Within ML-r²SCAN, CaY3O2C2 (P3m1) is found to have an E_form of -1.80 eV/atom.